ML-DFT (r2SCAN) gives half-Heusler SnPtSc (100) a workfunction of 4.1 eV.
ML-r2SCAN+rVV10 gives non-crystalline Hf₂₉.₂Zr₈.₇O₃₄.₈N₂₇.₃ (remark: a learned potential made the glass) an E of 162 GPa.
ML-DFT (r2SCAN) predicts that SrGeTeO6 (space group P42nm) (temperature: 300) has an average LTC at room temperature excluding isotope scattering, from r2SCAN Boltzmann transport calculations of 6 W m-1 K-1.
ML-r2SCAN+rVV10 gives non-crystalline B₂₈.₅Mg₉.₅Si₃.₃O₅₈.₈ (remark: a learned potential made the glass) a formation energy relative to the pure elements of -2.7 eV atom⁻¹.
ML-DFT (r2SCAN) gives Al₈FeTc₃ (space group P4/mmm) a free-carrier plasma frequency of 2.9 eV.
ML-DFT (r2SCAN) gives InGaP₂(001) with an ErS overlayer an interfacial energy of 0.1 J m-2.
ML-r2SCAN with hybrid band edges predicts that a-Si₀.₈Al₀.₂O₀.₇₆N₀.₇₆/1L MoSe₂ (remark: a learned potential made the glass; this method failed a lab check) has a CBO (barrier for electrons) of 1.9 eV.
ML-DFT (r2SCAN) predicts that crystalline TiZrC₂ on an a-HfSiO₄ substrate, with 4.5 interfacial O atoms per nm² (remark: a learned potential made the glass) has an unrelaxed work of separation of 2.3 J m-2.
ML-HSEsol predicts that Ta₂Se₂O₁₁ (space group P1̄) has an electronic contribution to the dielectric constant of 3.6.
ML-DFT (r2SCAN) predicts that TiMg₃O₅ (100) (space group Cmme) has an ionization potential of 5.9 eV.
ML-DFT (r2SCAN) gives diamond(111) with a Pd₂As overlayer an interfacial energy of 3.8 J m-2.
an ML model of a learned potential gives non-crystalline AlPS (atomic ratio Al:P:S = 16:34:50) a density (d) of 2.4 g/cm³.
ML-DFT (r2SCAN) predicts that amorphous Sn62Mg19La14In5 oxide (remark: a learned potential made the glass) has a static relative permittivity of 15.
ML-r2SCAN+rVV10 gives the 1L BiOBr/In(101) interface an unrelaxed work of separation W_sep of 0.3 J m-2.
ML-DFT (r2SCAN) predicts that (Ca,Sm)O_x-inserted amorphous SiO₂/HfO₂ (inserted cations: 75% Ca, 25% Sm) (remark: a learned potential made the glass; this method failed a lab check; the HfO2 is largely crystalline) has a threshold voltage shift of -0.79 V.
ML-r2SCAN with HSE06 band edges gives α-Ga₂O₃(0001) with a PtTe₂ overlayer (remark: this method failed a lab check) a Φ_Bn of 2.2 eV.
an ML model of a dielectric-dependent hybrid with spin–orbit coupling gives the β-Al₀.₅Ga₁.₅O₃/β-AlIn₀.₅Ga₀.₅O₃ interface, (2̄01) orientation, at the in-plane lattice constant of β-Ga₂O₃ (remark: this method failed a lab check) a CBO (β-AlIn₀.₅Ga₀.₅O₃ − β-Al₀.₅Ga₁.₅O₃) of 0.0 eV.
ML-hybrid DFT (HSE06) gives YbSr₂H₂Cl₂F₂ (space group Cmce) a predicted E_g of 2.4 eV.
ML-DFT (r2SCAN) predicts that NdScAl6B8O24 (space group R32) (at 300 K) has a phonon thermal conductivity of the isotopically pure crystal of 10 W m-1 K-1.
ML-DFT (r2SCAN) predicts that Ti₆Zn₁₆Si₉Au₂₄ (space group C2/m) has a free-carrier plasma frequency of 2.9 eV.
ML-r2SCAN+rVV10 with HSE06 band edges predicts that the 1L SnS₂/Zn(0001) interface (remark: this method failed a lab check) has a Φ_Bn of 0.2 eV.
ML-r2SCAN+rVV10 gives C₉H₁₂OS₅ (space group P1̄) a bulk modulus of 11 GPa.
ML-DFT (r2SCAN) predicts that a neutral O vacancy in MgTc3Ru4O16 (space group P2) (O-rich) has an E_f of 3.7 eV.
ML-r2SCAN+rVV10 with HSE06 band edges gives the interface between CuAu(101) and BeAl₂O₄(101) (olivine type) a Φ_Bn of 5.0 eV.